Surrogate-model predictions for known or invented materials (not simulated directly).

lanthanum lutetium oxide (001) with an YAG (110) overlayer / ML-r2SCAN+rVV10 with HSE06 band edges / CBO (Y3Al5O12 − LaLuO3) -1.1 eV
R-3 CaMgC2O6(10-11) on F-43m YPtSb(100) / ML-r2SCAN+rVV10 with HSE06 band edges / CBO (CaMgC2O6 − YPtSb) 1.6 eV
copper indium diselenide (101) with a boron phosphide (110) overlayer / ML-r2SCAN+rVV10 with HSE06 band edges / CBO (BP − CuInSe2) 1.2 eV
zinc telluride (110) with an aluminum niobate (20-1) overlayer / ML-r2SCAN+rVV10 with HSE06 band edges / CBO (AlNbO4 − ZnTe) 0.0 eV